Predictions of a model fitted to DFT for known or invented materials (not first-principles results).

Compound & Functional & Remark & Electron barrier from the first layer into the second [eV] \\
\hline
SiGe (Ge fraction 0.75)/Si0.6875Ge0.28125Sn0.03125 heterojunction, pseudomorphic on Ge(110) & ML-HSE06 + spin-orbit coupling & this method failed a lab check & -0.2 \\